Crystal  Symmetry  System  Theory  Remark  Result
amorphous Sb65Ta35 oxynitride with 35% N  -  -  ML-r2SCAN  a learned potential made the glass  predicted bandgap energy with band tails included 2.17 eV
Si0.65W0.35Ox glass  -  -  ML-r²SCAN with HSE06's shift  a learned potential made the glass; this method failed a lab check  predicted Tauc bandgap Eg 4.46 eV
Al0.65La0.21Si0.08Y0.06Ox glass  -  -  ML-r2SCAN  a learned potential made the glass  form. energy -3.30 eV/atom
amorphous As31Ge20S49  -  -  ML-r²SCAN with HSE06's shift  a learned potential made the glass; this method failed a lab check  predicted Tauc bandgap Eg 1.71 eV
monoclinic CoCrF6Li(11-1)  C2/c  -  ML-r²SCAN+U  -  surface energy per unit area 0.66 J m⁻²
Ge–Sb–Se glass (4 at.% Ge, 22 at.% Sb and 74 at.% Se)  -  -  ML-HSE06  a learned potential made the glass  predicted band gap excluding tail states 1.56 eV
monoclinic F4Ir  C2/m  -  ML-HSE06  -  predicted band gap 1.90 eV
Rb2PaI6  Fm-3m  -  ML-HSE06  -  predicted band gap 3.00 eV
P4/mmm FePt(100) on Fm-3m Au(111), fit 4  -  -  ML-r²SCAN+rVV10  this method failed a lab check  work of separation W_sep 3.12 J m⁻²
Al3Cu5NiPt7  P-3m1  -  ML-r2SCAN  -  unscreened plasma frequency ωp from the r²SCAN functional 4.89 eV
cubic Au32S15Se  P-43m  -  ML-r2SCAN  without LO-TO splitting  highest optical phonon frequency at Γ 376 1/cm
cubic Pt  P4132  dilute Ag solute  ML-r2SCAN  -  E_sol relative to the pure solute element 0.09 eV
Hf0.5Ba0.27Al0.12Ta0.11Ox glass  -  -  ML-r²SCAN+rVV10  a learned potential made the glass  energy of formation from the elements -3.51 eV/atom
film of TiN (001) on scheelite-structured HfGeO4 (001)  -  -  ML-r²SCAN+rVV10  this method failed a lab check  work of separation W_sep 1.15 J m⁻²
triclinic C10H12AgF3N2O2  P-1  -  ML-r²SCAN+rVV10  -  hole effective mass mp* 7.8 m_0
amorphous Sr48Si45Sc7 oxide  -  -  ML-r²SCAN+rVV10  a learned potential made the glass  energy of formation from the elements -3.27 eV/atom
orthorhombic AcAgSSe2Zn  Cmcm  -  ML-r²SCAN+rVV10  -  electron band mass 0.33 m_0
Ta-Ba-O-N glass (cation ratio Ta:Ba = 64:36, N/(N+O) = 0.53)  -  -  ML-r²SCAN+rVV10  a learned potential made the glass  energy of formation from the elements -2.15 eV/atom
monoclinic O11Tb2Ti4(100)  C2/c  from the bulk band edges  ML-HSE06  4f levels left out  IP 8.02 eV
Si-Ca-O-N glass (cation ratio Si:Ca = 87:13, N/(N+O) = 0.19)  -  -  ML-r²SCAN with HSE06's shift  a learned potential made the glass; this method failed a lab check  predicted Tauc bandgap Eg 5.83 eV
tetragonal CdO6Sb2  P42/mnm  W(Sb) center, growth conditions most conducive to defect formation  ML-r²SCAN with HSE06 band edges  further charges may be stable  formation energy (EF = Eg/2) -0.47 eV
La2RhB10  Pbam  -  ML-r2SCAN  -  ΔHf -0.66 eV/atom
cubic AgO8Se2Y  I23  -  ML-r²SCAN+U and HSE06  -  static dielectric constant 9.1
tetragonal BaMgTe2(110)  I-42d  -  ML-r²SCAN+rVV10  -  surface energy per unit area 0.45 J m⁻²
monoclinic NaSb5Te8  P2/m  H(i) center  ML-DD-RSH-CAM  further charges may be stable  (+/0) CTL above the VBM 0.42 eV
Rb2(OH)Br  R3m  -  ML-HSE06  -  high-frequency dielectric constant 2.32
orthorhombic C2O5Zr  Cccm  -  ML-r²SCAN+rVV10  -  hole effective mass mp* 1.87 m_0
orthorhombic Cd2O4Sn  Pbam  V(O) center, growth conditions most conducive to defect formation  ML-r²SCAN with HSE06 band edges  further charges may be stable  formation energy (EF = Eg/2) -1.15 eV
ZrS3 monolayer contacted by Pd (100)  -  -  ML-r²SCAN+rVV10 with HSE06 band edges  this method failed a lab check  barrier height ΦBn 0.46 eV
amorphous Fe59Cu23Ni11B7  -  -  ML-r2SCAN  a learned potential made the glass  mass density 7.96 g/cm3
tetragonal EuS4Tb2  I-42d  H(i) center  ML-r²SCAN with HSE06 band edges  further charges may be stable; 4f levels left out  (0/-) CTL above the VBM 1.37 eV
ZrGa2 contact on Ge (110)  -  -  ML-r²SCAN with HSE06 band edges  this method failed a lab check  barrier height ΦBn 0.43 eV